Within ML-HSE06+SOC, the junction between GaSb and Cd0.625Zn0.375Se, (001) orientation, at the in-plane lattice constant of InP (remark: this method failed a lab check) is found to have a ΔEc (Zn0.375Cd0.625Se relative to GaSb) of -0.72 eV.
Within ML-r2SCAN+rVV10, ORa2Se (space group R-3m) is found to have a predicted band gap of 2.23 eV.
Within ML-r2SCAN+rVV10 with HSE06 band edges, Ir(110)/monolayer antimonene (remark: this method failed a lab check) is found to have an Ec − EF at the interface of 0.96 eV.
Within ML-PBEsol, the (107) surface of Ti3NbAs2 (space group I4mm) is found to have a surface energy γ of 1.93 J m⁻².